Machine-learning estimates, not calculations

Formula & Functional & Remark & Work of separation W_sep [J/m²] \\
\hline
P-3m1 PtTe2 (0001) deposited on Ibam Ba2ZnBi2 (011) & ML-r2SCAN+rVV10 & this method failed a lab check: work of separation & 0.7 \\
Fm-3m Au (100) deposited on R-3m RbTmO2 (0001) & ML-r2SCAN+rVV10 & this method failed a lab check: work of separation & 0.54 \\
P21/c MoO2 (10-1) deposited on Pmc21 AlGaN2 (100) [wurtzite (11-20)] & ML-r2SCAN+rVV10 & this method failed a lab check: work of separation & 1.75 \\
I4/mcm W5Si3 (100) deposited on Pmmn TaNi3 (010) & ML-r2SCAN+rVV10 & - & 4.27 \\
CoAl (110)/MgWO4 (−111) (wolframite structure) interface & ML-r2SCAN+rVV10 & this method failed a lab check: a work of adhesion's change between two substrates & 1.14 \\
Pm-3m MgPd (100) deposited on P-3m1 Co2AlSi2 (11-20) & ML-r2SCAN+rVV10 & - & 3.15 \\
Pnma PtSi (101) deposited on Fd-3m Ge (110) & ML-r2SCAN+rVV10 & this method failed a lab check: work of separation & 2.05 \\
Cmmm Nb5B6(010) on P63/mmc Hf2S(10-12) & ML-r2SCAN+rVV10 & - & 4.66 \\
I4/mcm Ir3Si (001) deposited on I4/mcm CoSn2 (101) & ML-r2SCAN+rVV10 & - & 3.48 \\
P42/mnm MgF2 (110) deposited on Fm-3m MnO (100) & ML-r2SCAN+rVV10 & - & 0.87 \\
Fd-3m YIr2 (110) deposited on P63/mmc Ti2GaC (0001) & ML-r2SCAN+rVV10 & - & 4.88 \\
Rh(001) on MoB(110) (α-MoB structure) & ML-r2SCAN+rVV10 & this method has passed no lab check, and failed one on pairs that react & 4.73 \\
Pt (001)/Y2Si2O7 (111) (thortveitite structure) interface & ML-r2SCAN+rVV10 & this method failed a lab check: a work of adhesion's change between two substrates & 1.04 \\
P21 HfZrO4 (001) [ferroelectric hafnia (100)] deposited on Pnnm InS (100) & ML-r2SCAN+rVV10 & - & 0.67 \\
Im-3m Ta (100) deposited on I4/m Nb4N5 (100) & ML-r2SCAN+rVV10 & - & 3.59 \\
Pm-3m TmAu (110) deposited on P63/mmc Os (10-11) & ML-r2SCAN+rVV10 & - & 4.03 \\